Y<sub>3</sub>SbO<sub>3</sub> (No. 12), at 300 kelvin / ML-DFT (r2SCAN) / κ<sub>lat</sub> without phonon-isotope scattering: 2.48 W/mK
a-AlYTiOx (Al:Y:Ti = 69:25:6) / ML-r2SCAN+rVV10 (remark: a learned potential made the glass) / Young's modulus (Y): 133 GPa
β-In0.25Ga1.75O3/β-Al0.25In0.5Ga1.25O3 on β-Al1.25In0.25Ga0.5O3(001) / an ML model of a dielectric-dependent hybrid + SOC (remark: this method failed a lab check) / barrier height for electrons going from β-In<sub>0.25</sub>Ga<sub>1.75</sub>O<sub>3</sub> to β-Al<sub>0.25</sub>In<sub>0.5</sub>Ga<sub>1.25</sub>O<sub>3</sub>: -0.04 eV
potassium hexafluoroarsenate (KAsF<sub>6</sub>) (No. 166), C<sub>As</sub> defect, defect formation energy minimized over growth conditions / ML-r2SCAN with HSE06 band edges (remark: further charges may be stable) / formation energy with the Fermi level at midgap: 1.67 eV
amorphous In<sub>0.45</sub>Zn<sub>0.29</sub>Y<sub>0.26</sub>O<sub>1.35</sub> / ML-r2SCAN+rVV10 (remark: a learned potential made the glass) / formation energy E<sub>f</sub>: -2.26 eV atom⁻¹
BeAlGe2Pt2 (P-62m) / ML-DFT (r2SCAN) / ΔH<sub>f</sub>: -0.45 eV atom⁻¹
Co<sub>2</sub>MnSi (111) on a Zn<sub>2</sub>SnO<sub>4</sub> (001) [spinel (100)] substrate / ML-r2SCAN+rVV10 with HSE06 band edges (remark: this method failed a lab check) / n-type barrier height: 0.06 eV
Ba<sub>3</sub>PN(10-10) surface (No. 194) / ML-DFT (r2SCAN) / ionisation energy: 2.86 eV
amorphous Hf<sub>0.74</sub>B<sub>0.14</sub>Mg<sub>0.12</sub>O<sub>1.81</sub> / ML-DFT (r2SCAN) (remark: a learned potential made the glass) / zero-frequency dielectric constant: 16.5
Mn<sub>2</sub>Pd<sub>4</sub>AuBi (No. 166) / ML-DFT (r2SCAN) / plasma frequency: 4.90 eV
copper(II) orthovanadate (Cu<sub>3</sub>V<sub>2</sub>O<sub>8</sub>) (No. 2) / ML-HSE06, on the structure from r2SCAN+U / high-frequency dielectric constant ε<sub>∞</sub>: 4.38
Sr<sub>2</sub>Ga<sub>3</sub>Sn (No. 69) / ML-DFT (r2SCAN) / shear modulus G: 38.3 GPa